ML estimates for possibly hypothetical materials (not simulated directly).

crystal & functional & remark & estimated gap without tail states [eV] \\
\hline
amorphous Ge55Se45 & ML-r²SCAN+D3 & a learned potential made the glass & 1.4 \\